Approximate values from a learned model (not first-principles results)

crystal	space group	case	theory	remark	transition level above valence band (+1/0) [eV]
cadmium telluride CdTe	#216	interstitial iron atom	ML-r²SCAN+rVV10 with HSE06 band edges	further charges may be stable	1.41
CsHf4ON5	R-3m	interstitial O	ML-DD-RSH-CAM	further charges may be stable	0.76
lithium tantalum sulfide LiTaS3	#63	lithium self-interstitial	ML-DFT-HSE06	further charges may be stable	0.60
actinium tungsten nitride AcWN3	#160	oxygen substitutional on nitrogen	ML-DFT-HSE06	further charges may be stable	1.61
barium selenide BaSe	#225	barium self-interstitial	ML-r²SCAN+rVV10 with HSE06 band edges	further charges may be stable	2.73
alpha-BaCu4S3	-	vacancy on the sulfur sublattice	ML-DFT-HSE06	further charges may be stable	0.41
KTlO2	R-3m	interstitial O	ML-r²SCAN with HSE06 band edges	further charges may be stable	0.95
magnesium aluminum oxide Mg4Al6O13	#217	vacancy on the oxygen sublattice	ML-r²SCAN with HSE06 band edges	further charges may be stable	3.53
Na2AgSb	Cmcm	Te on Sb's site	ML-r²SCAN+rVV10 with HSE06 band edges	further charges may be stable	1.06
cesium magnesium fluoride CsMgF3	#221	vacancy on the fluorine sublattice	ML-DFT-HSE06	further charges may be stable	7.02
TbAs3S6	#11	antisite sulfur on the arsenic sublattice	ML-r²SCAN with HSE06 band edges	further charges may be stable; 4f levels left out	0.44
Mg5Se4S	Immm	Tb on Mg's site	ML-r²SCAN with HSE06 band edges	further charges may be stable; 4f levels left out	2.69
indium selenide InSe	#160	bromine substitutional on selenium	ML-DFT-HSE06	further charges may be stable	1.18
gallium aluminum nitride GaAl3N4	#8	silicon substitutional on aluminum	ML-r²SCAN with HSE06 band edges	further charges may be stable	4.87
Cs4Ca3H10	Cmce	Al on Ca's site	ML-DD-RSH-CAM	further charges may be stable	4.59
YSc2In3Se6	C2/m	Zr on Sc's site	ML-r²SCAN+rVV10 with HSE06 band edges	further charges may be stable	0.34